These calculated values have been blurred a little, so none is exact.

In this work, the barrier to migration in the [0 0 1] direction for diffusion of interstitial Li in polar orthorhombic HfO₂ (singly positive) at the approximate r²SCAN level is 0.88 eV.
Density functional theory with approximate HSE06 + SOC puts the ΔEc (MgSe₀.₅Te₀.₅ relative to Al₀.₇₅Ga₀.₂₅Sb) for the AlGaSb (Al content 75%)/MgSeTe (Te content 50%) heterojunction, strained to Al₀.₁₈₇₅Ga₀.₈₁₂₅Sb (110) (remark: this method failed a lab check: barrier for electrons) at -0.32 eV.
In the approximate HSE06 description of substitutional In on the Hf site neighboring substitutional Al on the Hf site in monoclinic HfO₂ (P2₁/c) (remark: the host may rearrange around Al_Hf–In_Hf(0)), the binding energy (neutral pair from neutral constituents, > 0 is attractive) is about 1.88 eV.
The approximate r²SCAN result for the ΔE (substituting for Ga in bulk In₀.₅Ga₀.₅As, relative to the main interface site) of Zn in place of Ga or In at the interface of In0.5Ga0.5As on InP(001) (1.43×10¹⁴ per cm²) is -0.1 eV.
